Estimated by a model fitted to DFT

{"formula": "Pnma PtSi(011) on P6/mmm NbAu₂(101̄0)", "xc": "ML-predicted r2SCAN+rVV10", "work of separation W_sep [J/m²]": 3.34}
{"formula": "P4/mmm NbIr(101) on Fm3̄m ErAs(100)", "xc": "ML-predicted r2SCAN+rVV10", "work of separation W_sep [J/m²]": 2.53}
{"formula": "Pm3̄m Ni₃Ge(100) on Pnma NiSi(001)", "xc": "ML-predicted r2SCAN+rVV10", "work of separation W_sep [J/m²]": 4.71}
{"formula": "P6₃/mmc Hf(0001) on P3₁21 GeO₂(101̄0)", "xc": "ML-predicted r2SCAN+rVV10", "remark": "this method failed a lab check: work of separation", "work of separation W_sep [J/m²]": 4.52}
{"formula": "Pnma Co₂Si(100) on Pm3̄m PdCu₃(110)", "xc": "ML-predicted r2SCAN+rVV10", "work of separation W_sep [J/m²]": 4.12}
{"formula": "Pnma Ca₂GeO₄(010) on P4₂/nmc ZrO₂(100)", "xc": "ML-predicted r2SCAN+rVV10", "work of separation W_sep [J/m²]": 1.64}
{"formula": "I41/a CaZnF4(112) on R-3m TlBiS2(0001)", "xc": "ML-predicted r2SCAN+rVV10", "work of separation W_sep [J/m²]": 0.27}
{"formula": "P4/nmm ZrSiS(001) on Pnna GeAsSe(001)", "xc": "ML-predicted r2SCAN+rVV10", "remark": "this method failed a lab check: work of separation", "work of separation W_sep [J/m²]": 0.41}
{"formula": "F4̄3m CuI(110) on F4̄3m BN(110)", "xc": "ML-predicted r2SCAN+rVV10", "work of separation W_sep [J/m²]": 0.27}
{"formula": "P6₃/mmc Co(0001) on Pnma PtGe(011)", "xc": "ML-predicted r2SCAN+rVV10", "work of separation W_sep [J/m²]": 2.69}
{"formula": "P6₃/mmc GaS(0001) on I4/mmm Ba₃In₂O₆(001)", "xc": "ML-predicted r2SCAN+rVV10", "work of separation W_sep [J/m²]": 0.35}
{"formula": "P6₃/mcm Y₅Ge₃(101̄0) on Pnma MoGe₂(001)", "xc": "ML-predicted r2SCAN+rVV10", "work of separation W_sep [J/m²]": 2.71}
{"formula": "Pm3̄m CoGa(110) on Fm3̄m Co₂MnSi(110)", "xc": "ML-predicted r2SCAN+rVV10", "work of separation W_sep [J/m²]": 4.3}
{"formula": "Fm3̄m VH₂(111) on P6₃/mcm Ti₅Si₃(101̄0)", "xc": "ML-predicted r2SCAN+rVV10", "work of separation W_sep [J/m²]": 3.55}
{"formula": "Fm3̄m LuS(100) on P1̄ CaGe₂O₅(010)", "xc": "ML-predicted r2SCAN+rVV10", "remark": "this method failed a lab check: work of separation", "work of separation W_sep [J/m²]": 1.22}
{"formula": "C2/c Cu₆Sn₅(100) on Pm3̄m SrMg(110)", "xc": "ML-predicted r2SCAN+rVV10", "work of separation W_sep [J/m²]": 1.77}
{"formula": "Pnma Co₂Si(101) on Pmc2₁ InGaN₂(010) [wurtzite (10-10)]", "xc": "ML-predicted r2SCAN+rVV10", "remark": "this method failed a lab check: work of separation", "work of separation W_sep [J/m²]": 2.74}
{"formula": "Pm-3n Nb3Au(111) on P42/mnm MoO2(100)", "xc": "ML-predicted r2SCAN+rVV10", "work of separation W_sep [J/m²]": 3.07}
{"formula": "Fm-3m Ag(100) on Cmcm AgCuS(010)", "xc": "ML-predicted r2SCAN+rVV10", "remark": "this method failed a lab check: work of separation", "work of separation W_sep [J/m²]": 1.26}
{"formula": "P21/c Pd7Se2(001) on P63/mcm Hf5Ge3(10-10)", "xc": "ML-predicted r2SCAN+rVV10", "work of separation W_sep [J/m²]": 4.07}
{"formula": "Fm3̄m Ag(110) on P2/c MgWO₄(110)", "xc": "ML-predicted r2SCAN+rVV10", "remark": "this method failed a lab check: work of separation", "work of separation W_sep [J/m²]": 0.56}
{"formula": "P3̄m1 Ta₂C(011̄1) on Pm3̄m Ti₃AlC(100)", "xc": "ML-predicted r2SCAN+rVV10", "work of separation W_sep [J/m²]": 4.3}
{"formula": "Fm3̄m TbTe(100) on R3̄m RbSmO₂(0001)", "xc": "ML-predicted r2SCAN+rVV10", "remark": "this method failed a lab check: work of separation", "work of separation W_sep [J/m²]": 0.22}
{"formula": "TiN(001) on Ga-ended Ti2GaC(0001) (211 MAX structure)", "xc": "ML-predicted r2SCAN+rVV10", "remark": "this method has passed no lab check, and failed one on pairs that react", "work of separation W_sep [J/m²]": 1.45}
{"formula": "F4̄3m InP(110) on P4̄m2 AlInAs₂(100) [zincblende (110)]", "xc": "ML-predicted r2SCAN+rVV10", "work of separation W_sep [J/m²]": 1.82}
{"formula": "I4/mmm Pt₂Si(100) on R3̄m CaCN₂(112̄0)", "xc": "ML-predicted r2SCAN+rVV10", "remark": "this method failed a lab check: work of separation", "work of separation W_sep [J/m²]": 0.87}
{"formula": "antifluorite-structured Na₂O(110)–Be(0001) interface", "xc": "ML-predicted r2SCAN+rVV10", "remark": "this method failed a lab check: a work of adhesion's change between two substrates", "work of separation W_sep [J/m²]": 1.44}
{"formula": "Im3̄m Mo(111) on R3̄m Bi₂GeTe₄(0001)", "xc": "ML-predicted r2SCAN+rVV10", "remark": "this method failed a lab check: work of separation", "work of separation W_sep [J/m²]": 2.06}
{"formula": "Im3̄m Mo(100) on P2₁/m TaSe₃(001)", "xc": "ML-predicted r2SCAN+rVV10", "work of separation W_sep [J/m²]": 2.61}
{"formula": "P4₂/nmc Nb₄O₅(100) on P4/mmm MnPt(110)", "xc": "ML-predicted r2SCAN+rVV10", "work of separation W_sep [J/m²]": 3.03}
{"formula": "Fd3̄m YNi₂(111) on P4₂/mnm CrO₂(110)", "xc": "ML-predicted r2SCAN+rVV10", "work of separation W_sep [J/m²]": 3.43}
{"formula": "Fd3̄m YNi₂(111) on P3̄m1 HfSe₂(0001)", "xc": "ML-predicted r2SCAN+rVV10", "remark": "this method failed a lab check: work of separation", "work of separation W_sep [J/m²]": 1.68}